Estimates for ideal, clean interfaces

At the estimated r2SCAN+rVV10 level, a hexagonal scandium diboride (11-20)/orthorhombic bismuth vanadate (010) junction (remark: this method failed a lab check: work of separation) shows an interface separation energy of 2.19 J/m2. According to estimated r2SCAN+rVV10, a hexagonal technetium(10-10)/hexagonal close-packed lutetium(10-10) junction has an interface separation energy of 4.16 J/m2. At the estimated r2SCAN+rVV10 level, a body-centered cubic sodium(110)/cubic lanthanum(110) junction shows an interface separation energy of 0.82 J/m2. At the estimated r2SCAN+rVV10 level, a polar orthorhombic zirconia(100)/rhombohedral barium hexafluoronickelate(IV) (10-10) junction shows an interface separation energy of 0.77 J/m2. At the estimated r2SCAN+rVV10 level, an orthorhombic nickel monosilicide (001)/cubic cadmium selenide (110) junction (remark: this method failed a lab check: work of separation) shows an interface separation energy of 1.01 J/m2. At the estimated r2SCAN+rVV10 level, a cubic YbHg(110)/orthorhombic nickel monosilicide (111) junction shows an interface separation energy of 2.59 J/m2. At the estimated r2SCAN+rVV10 level, R3m MoS2(0001) on P63/mmc InGaO3(0001) shows an interface separation energy of 0.29 J/m2. At the estimated r2SCAN+rVV10 level, a hexagonal NbAu2(10-11)/cubic strontium fluoride (111) junction (remark: this method failed a lab check: work of separation) shows an interface separation energy of 0.74 J/m2. At the estimated r2SCAN+rVV10 level, Cmcm ScSi(111) on C2/m Ta2Te3(20-1) shows an interface separation energy of 0.78 J/m2. At the estimated r2SCAN+rVV10 level, a 3C-Ag(111)/trigonal zirconium diselenide (0001) junction (remark: this method failed a lab check: work of separation) shows an interface separation energy of 0.81 J/m2. At the estimated r2SCAN+rVV10 level, a tantalum nitride (11-20) (P-62m)/orthorhombic dinickel silicide (101) junction shows an interface separation energy of 2.35 J/m2. At the estimated r2SCAN+rVV10 level, a hexagonal niobium diselenide (0001)/α-Co2Si(100) junction shows an interface separation energy of 2.12 J/m2. At the estimated r2SCAN+rVV10 level, an orthorhombic RbO(001)/cubic perovskite potassium magnesium hydride (100) junction shows an interface separation energy of 0.18 J/m2. According to estimated r2SCAN+rVV10, a body-centered cubic molybdenum(110)/cubic hafnium nitride (100) junction has an interface separation energy of 3.62 J/m2. At the estimated r2SCAN+rVV10 level, a tetragonal tungsten disilicide (101)/trigonal barium antimonate (11-20) junction (remark: this method failed a lab check: work of separation) shows an interface separation energy of 2.41 J/m2. According to estimated r2SCAN+rVV10, a pyrite copper disulfide (110)/body-centered cubic sodium(110) junction has an interface separation energy of 1.79 J/m2. According to estimated r2SCAN+rVV10, a monoclinic Pd7Se2(100)/hexagonal ZrNi3(0001) junction has an interface separation energy of 3.48 J/m2. At the estimated r2SCAN+rVV10 level, an antifluorite dirhodium phosphide (111)/monoclinic niobium diantimonide (001) junction shows an interface separation energy of 3.11 J/m2. According to estimated r2SCAN+rVV10, a hexagonal close-packed lutetium(0001)/cubic tin telluride (111) junction (remark: this method failed a lab check: work of separation) has an interface separation energy of 2.21 J/m2. According to estimated r2SCAN+rVV10, a monoclinic Pt3Si(110)/tetragonal praseodymium oxychloride (001) junction (remark: this method failed a lab check: work of separation) has an interface separation energy of 0.58 J/m2. According to estimated r2SCAN+rVV10, a B1 lithium fluoride (100)/β-BeO2H2(001) junction has an interface separation energy of 0.26 J/m2. At the estimated r2SCAN+rVV10 level, Fd-3m HfMo2(110) on P21/m HfSe3(001) (remark: this method failed a lab check: work of separation) shows an interface separation energy of 2.44 J/m2. At the estimated r2SCAN+rVV10 level, a β-Co(110)/monoclinic Cu6Sn5(100) junction shows an interface separation energy of 3.11 J/m2. According to estimated r2SCAN+rVV10, a rhombohedral RbLaSe2(0001)/low-BaSi2O5(100) junction has an interface separation energy of 0.85 J/m2. According to estimated r2SCAN+rVV10, Pm-3m NbIr3(111) on P63/mmc K3As(0001) (remark: this method failed a lab check: work of separation) has an interface separation energy of 1.35 J/m2. At the estimated r2SCAN+rVV10 level, a loellingite iron diarsenide (001)/cubic SnF3(111) junction shows an interface separation energy of 0.77 J/m2. At the estimated r2SCAN+rVV10 level, I41/amd Sn(100) on P6/mmm MgB2(10-11) shows an interface separation energy of 1.41 J/m2. According to estimated r2SCAN+rVV10, P63/mmc Zr(0001) on R-3c Fe2O3(0001) (remark: this method failed a lab check: work of separation) has an interface separation energy of 3.57 J/m2. At the estimated r2SCAN+rVV10 level, a 1T-PtTe2(0001)/hexagonal Ti2InN(0001) junction shows an interface separation energy of 2.46 J/m2. According to estimated r2SCAN+rVV10, an orthorhombic Nb3B4(001)/tetragonal TiGa3(112) junction has an interface separation energy of 3.71 J/m2. According to estimated r2SCAN+rVV10, a monoclinic Ni3Sn4(100)/delafossite PtCoO2(01-12) junction has an interface separation energy of 2.12 J/m2. According to estimated r2SCAN+rVV10, a tetragonal Ca3BN3(110)/tetragonal scandium phosphate (110) junction has an interface separation energy of 0.84 J/m2.